Machine-learning estimates, not calculations

baddeleyite-type hafnium oxide, Mn_Hf–N_O center
functional: estimated DFT-HSE06
remark: shallow levels aren't counted
transition level above valence band (+3/+2): 1.26 eV